Estimates from a network trained on simulations for materials that may not exist

| compound | symmetry | case | theory | remark | result |
|---|---|---|---|---|---|
| Ta(110) deposited on lithium niobate-type LiNbO3(11−20) | - | - | ML-r2SCAN+rVV10 with HSE06 band edges | - | electron barrier height 0.77 eV |
| WAl2Cl2 | I4/mmm | - | ML-r2SCAN, quasi-harmonic to first order | - | average linear CTE at 300 K (r2SCAN) 16.9 10⁻⁶/K |
| Au2MnSc | P4/mmm | neutral V(Mn) defect, at the Mn-rich extreme | ML-r²SCAN | - | defect formation energy 0.83 eV |
| glassy Ge84Se16 | - | - | ML-r2SCAN+D3 | a learned potential made the glass | predicted band gap Eg excluding band-tail states 1.26 eV |